Properties predicted by machine learning for real and hypothetical materials

Ruddlesden-Popper Mn2Sr3O7
functional: ML-r2SCAN+U
mean electron effective mass: 0.44 m_e

MoP(0001) on top of MoSe2(0001)
functional: ML-r2SCAN+rVV10
remark: this method failed a lab check
work of separation: 1.81 J/m²

Hf4SiTe3 [P2/c]
functional: ML-r2SCAN+rVV10
plasma frequency: 2.60 eV

tantalum-germanium-arsenic glass (54 at.% Ta, 30 at.% Ge and 16 at.% As)
functional: ML-r2SCAN with HSE06's shift
remark: a learned potential made the glass; this method failed a lab check
estimated Tauc gap: 2.53 eV

ZnO(000-1)/Ta2AlC interface
functional: ML-r2SCAN with HSE06 band edges
remark: this method failed a lab check
electron barrier: 0.06 eV

Sb2TeO8 [C2/m]
functional: ML-DFT-r2SCAN
mean electron effective mass: 0.35 m_e

MoFe3Ga3CrBe16 [Cm]
functional: ML-DFT-r2SCAN
shear modulus: 130 GPa

Ca2Cd3O8 [P-1], (20-1) surface
functional: ML-DFT-r2SCAN
ionization energy: 4.94 eV

ordered Hf0.5Zr1.5Ni [Fmm2]
functional: ML-DFT-r2SCAN
shear modulus: 24.4 GPa

KLi3Ge2 [Pnma]
functional: ML-DFT-r2SCAN
plasma frequency: 2.80 eV

RaSe [Cmcm]
functional: ML-DFT-r2SCAN
electronic permittivity by r2SCAN: 4.97

Sc-doped Pt at 700 K
functional: ML-DFT-r2SCAN
free energy of segregation to grain boundaries: -0.13 eV